Estimated by a model fitted to DFT

wurtzite GaN, Si atom occupying a Ga site paired with Y on the Ga site by estimated HSE06 -> binding energy (positive if they attract) (Fermi level at the conduction band's bottom) 0.14 eV
monoclinic HfO2, Sn_Hf-N_i pair by ML-predicted HSE06 (remark: shallow levels aren't counted) -> transition level below conduction band (+3/+2) 4.5 eV
α-Al2O3, nearest-neighbor pair of Ta on the Al site and Sn on the Al site by surrogate HSE06 -> charge-conserving binding energy for Sn_Al(-1) + Ta_Al(-1) → Sn_Al–Ta_Al(-2) 0.93 eV
m-ZrO2, Cl_O-Co_i pair by ML-HSE06 -> fixed-charge binding energy (q = +6) -1.22 eV
4H-SiC, substitutional Sc on the C sublattice next to Ti in place of one Si atom by surrogate HSE06 (remark: shallow levels aren't counted) -> depth of the 0/-1 level below the CBM 1.32 eV
beta-Ga2O3 (C2/m), W substituting for Ga and the Fe_Ga substitutional defect on neighbouring sites by estimated HSE06 -> binding energy (attraction positive) for Fe_Ga(0) + W_Ga(+3) → Fe_Ga–W_Ga(+3) -0.02 eV
diamond cubic Si (Fd-3m), Ag_Si-Zn_Si complex by estimated HSE06 -> binding energy when E_F lies at the valence band's top 1.72 eV